Compound & Space group & System & Method & Remark & Result \\
\hline
anyuiite (AuPb$_{2}$) & - & (101) facet & ML-RPBE & - & adsorption energy of C by RPBE 4.5 eV \\
KN$_{2}$Ta(111) surface & Fd$\bar{3}$m & - & ML-r²SCAN & - & ionization potential 2.8 eV \\
Ga$_{4}$Mg$_{8}$O$_{16}$Ti & P$\bar{1}$ & - & ML-r²SCAN+rVV10 & - & mean lattice thermal conductivity with one isotope of each element at 300 K by the Boltzmann equation in r2SCAN 12 W/(m K) \\
SiGe(110) contacted by VH$_{2}$ & - & - & ML-r²SCAN & - & interface energy 1.1 J/m² \\
CInNd$_{2}$ & P6$_{3}$/mmc & - & ML-GGA-PBEsol & - & bulk modulus 59 GPa \\
O$_{11}$Sr$_{6}$Ta$_{2}$ & P$\bar{1}$ & - & ML-r²SCAN & without LO-TO splitting & highest zone-center phonon frequency 783 cm⁻¹ \\
Ge$_{4}$Ni$_{9}$Pd$_{27}$U$_{8}$ & Immm & - & ML-GGA-PBEsol & - & shear modulus 58 GPa \\
CsMgNaS$_{2}$ & P$\bar{1}$ & - & ML-r²SCAN & - & bulk modulus 25 GPa \\
InAs$_{1-x}$P$_{x}$ (x = 0.6875)/In$_{x}$Al$_{1-x}$As (x = 0.625) heterojunction (substrate: InP(001)) & - & - & ML-HSE06 + spin-orbit coupling & this method failed a lab check & hole barrier from the first layer into the second -0.1 eV \\
F-43m GaP(110) on P42/mnm TiO2(100) & - & - & ML-r²SCAN+rVV10 with HSE06 band edges & - & valence offset (film less substrate) 2.4 eV \\
B$_{2}$Co$_{2}$MnSm & P6/mmm & - & ML-r²SCAN & - & bulk modulus 167 GPa \\
ZnTe(001) contacted by SrSi & - & - & ML-r²SCAN with HSE06 band edges & this method failed a lab check & electron barrier 0.6 eV \\
stack with a mixed oxide of ytterbium (75%) and thulium (25%) between amorphous SiO$_{2}$ and amorphous HfO$_{2}$ & - & - & ML-r²SCAN & a learned potential made the glass; this method failed a lab check; the HfO2 is largely crystalline & threshold shift -0.26 V \\
Ge$_{4}$InSc$_{5}$ & Cmcm & - & ML-r²SCAN & - & bulk modulus 86 GPa \\
PSiTa$_{4}$ & P4/mcc & - & ML-r²SCAN & - & estimated band gap 0.0 eV \\
CrPdTe$_{3}$ & R$\bar{3}$ & - & ML-r²SCAN & - & estimated band gap 0.0 eV \\
CrFe$_{5}$Mn$_{4}$O$_{24}$Sr$_{9}$ & C2/c & - & ML-HSE & - & estimated band gap 1.8 eV \\
GeO$_{7}$Ta$_{2}$ & Cm & - & ML-r²SCAN & - & shear modulus 75 GPa \\
tetragonal Ti$_{5}$Se$_{4}$(100)/tetragonal CuGaSe$_{2}$(110) junction & - & - & ML-r²SCAN+rVV10 & this method failed a lab check & work of separation 0.5 J/m² \\
Sn-terminated Zr$_{2}$SnC(0001) covered by Ru(0001) & - & - & ML-r²SCAN+rVV10 & this method failed a lab check & work of separation 3.7 J/m² \\
a-SnO$_{2}$-Al$_{2}$O$_{3}$-ZnO-HfO$_{2}$ (molar ratio 61:13:18.1:7.9) & - & - & ML-r²SCAN & a learned potential made the glass & static dielectric constant 14 \\
As$_{5}$Ba$_{3}$Nb$_{3}$O$_{22}$ & P$\bar{1}$ & point defect C$_{\mathrm{O}}$, under the most favorable growth conditions for the defect & ML-r²SCAN with HSE06 band edges & further charges may be stable & formation energy with Fermi level in mid gap 4.3 eV \\
Si(100) contacted by TiN & - & - & ML-r²SCAN with HSE06 band edges & this method failed a lab check & electron barrier 0.6 eV \\
a-Al$_{0.7}$Hf$_{0.3}$O$_{0.81}$N$_{0.56}$ & - & - & ML-r²SCAN & a learned potential made the glass & static dielectric constant 13 \\